According to ML-DFT-r2SCAN, CaAu3Ga3 in P21/m has a plasma energy of 4.57 eV.

At the ML-r2SCAN+rVV10 level, Ca4SnSb4 in No. 137 shows a plasma energy of 0.82 eV.